| formula | symmetry | case | method | remark | result |
|---|---|---|---|---|---|
| SrSn4Te6 | P1 | temperature: 300 | ML-r2SCAN+rVV10 | - | average lattice thermal conductivity κL at 300 K without isotope scattering (Boltzmann transport equation, r2SCAN) 0.4 W m-1 K-1 |
| (332) Sr6InBi6Au8 surface | I4/m | - | ML-r2SCAN+rVV10 | - | vacuum work function 3.7 eV |
| ThRh3 (100)/Cs2O (0001) Schottky contact | - | - | ML-r2SCAN+rVV10 with HSE06 band edges | this method failed a lab check | n-type barrier height 1.6 eV |
| RaMo3O10 | P2_1/c | - | ML-DFT (r2SCAN) | - | modulus of rigidity 31 GPa |